{"formula": "bilayer ThSeS", "xc": "ML-r²SCAN+rVV10", "remark": "this method failed a lab check", "work of separation [J/m²]": 0.348}
{"formula": "thulium silver sulfide TmAgS2", "sg": "No. 113", "case": "(001) slab", "xc": "ML-r²SCAN+rVV10", "remark": "4f levels left out", "ionization energy [eV]": 5.56}